Estimated by a model fitted to DFT

formula & theory & remark & W_sep [J m⁻²] \\
\hline
YNi2(100)/Gd2Ti2O7(100) interface & ML-predicted r2SCAN+rVV10 & this method failed a lab check: work of separation & 2.73 \\
hexagonal MoS2(0001)/Sb2Te3(0001) interface & ML-predicted r2SCAN+rVV10 & - & 0.27 \\
CaIn2P2(0001)/La4Ti3O12(01-12) interface & ML-predicted r2SCAN+rVV10 & - & 0.87 \\
YCo5(0001)/VB(111) interface & ML-predicted r2SCAN+rVV10 & - & 4.91 \\
LaPt2(110)/CdTe(110) interface & ML-predicted r2SCAN+rVV10 & this method failed a lab check: work of separation & 1.25 \\
La(111)/CaWO4(001) & ML-predicted r2SCAN+rVV10 & this method failed a lab check: a work of adhesion's change between two substrates & 1.16 \\
Pb(001)/CaCO3(10−14) & ML-predicted r2SCAN+rVV10 & this method failed a lab check: a work of adhesion's change between two substrates & 0.33 \\
SrHg(110)/Cu2S(100) interface & ML-predicted r2SCAN+rVV10 & this method failed a lab check: work of separation & 1.88 \\
Ta(110)/TiO2-terminated BaTiO3(001) & ML-predicted r2SCAN+rVV10 & this method failed a lab check: a work of adhesion's change between two substrates & 3.13 \\
Be(10-11)/Mg3Sb2(01-11) interface & ML-predicted r2SCAN+rVV10 & this method failed a lab check: work of separation & 1.1 \\
Ta6S(001)/Nb3Ge(110) interface & ML-predicted r2SCAN+rVV10 & - & 5.77 \\
La2BiO2(101)/bcc W(111) interface & ML-predicted r2SCAN+rVV10 & - & 2.45 \\
NbRuSb(100)/Rb2CaH4(001) interface & ML-predicted r2SCAN+rVV10 & - & 0.85 \\
ScPt(110)/YScO3(001) interface & ML-predicted r2SCAN+rVV10 & this method failed a lab check: work of separation & 2.26 \\
Sc2C(0001)/CaCO3(10-11) interface & ML-predicted r2SCAN+rVV10 & this method failed a lab check: work of separation & 1.06 \\
VN(100)/Ir(100) interface & ML-predicted r2SCAN+rVV10 & - & 3.3 \\
TiN(100)/BaHI(001) interface & ML-predicted r2SCAN+rVV10 & this method failed a lab check: work of separation & 0.32 \\
SrGa4(101)/YZn(110) interface & ML-predicted r2SCAN+rVV10 & - & 2.38 \\
P63/mmc SrAgP(10-10) on Pnma BaCl2(001) & ML-predicted r2SCAN+rVV10 & - & 0.52 \\
I4/mmm ZrH2(112) on Ia-3 Mg3P2(110) & ML-predicted r2SCAN+rVV10 & this method failed a lab check: work of separation & 1.53 \\
I4/mcm Cr5B3(112) on Pm-3m TmTl(100) & ML-predicted r2SCAN+rVV10 & - & 3.74 \\
Sc2C(0001)/Ta2Ni(211) interface & ML-predicted r2SCAN+rVV10 & - & 3.31 \\
CoSi(111)/Ca4As2O(001) interface & ML-predicted r2SCAN+rVV10 & this method failed a lab check: work of separation & 1.69 \\
Pm-3m ScPt(110) on P-421c Pd4Se(100) & ML-predicted r2SCAN+rVV10 & - & 3.61 \\